Surrogate-model predictions for known or invented materials

ML-r2SCAN+rVV10 run on amorphous W94P6 oxide (remark: a learned potential made the glass) finished: density = 5.19 g/cm³
ML-r2SCAN+rVV10 run on a-Si₀.₇₈Ti₀.₂₂O₀.₉₈N₀.₆₈ (remark: a learned potential made the glass) finished: density = 2.92 g/cm³
ML-r2SCAN+rVV10 run on a-Sc₂O₃–HfO₂–Al₂O₃ (31.1 mol% Sc₂O₃, 48.5 mol% HfO₂, 20.5 mol% Al₂O₃) (remark: a learned potential made the glass) finished: density = 5.79 g/cm³
ML-r2SCAN+rVV10 run on a-Si₀.₈B₀.₂O₁.₁₄N₀.₅₁ (remark: a learned potential made the glass) finished: density = 2.38 g/cm³
ML-r2SCAN+rVV10 run on amorphous Sr64W36 oxide (remark: a learned potential made the glass) finished: density = 5.38 g/cm³
ML-r2SCAN+rVV10 run on a-HfO₂–SiO₂–ZrO₂–La₂O₃ (56.2 mol% HfO₂, 26 mol% SiO₂, 13.5 mol% ZrO₂, 4.2 mol% La₂O₃) (remark: a learned potential made the glass) finished: density = 6.88 g/cm³
ML-r2SCAN+rVV10 run on amorphous Si60Pt40 oxynitride with 50% N (remark: a learned potential made the glass) finished: density = 5.49 g/cm³
ML-r2SCAN+rVV10 run on amorphous B24As21S35Te20 (remark: a learned potential made the glass) finished: density = 3.52 g/cm³
ML-r2SCAN+rVV10 run on amorphous Ti87Ga13 oxide (remark: a learned potential made the glass) finished: density = 4.05 g/cm³
ML-r2SCAN+rVV10 run on amorphous Al36Hf33Zr31 oxide (remark: a learned potential made the glass) finished: density = 6.29 g/cm³
ML-r2SCAN+rVV10 run on a-Nb₂O₅–La₂O₃–GeO₂ (46.7 mol% Nb₂O₅, 40.2 mol% La₂O₃, 13.1 mol% GeO₂) (remark: a learned potential made the glass) finished: density = 5.39 g/cm³
ML-r2SCAN run on Fe₇₉Co₁₁Y₁₀ metallic glass (at.%) (remark: a learned potential made the glass) finished: density = 7.20 g/cm³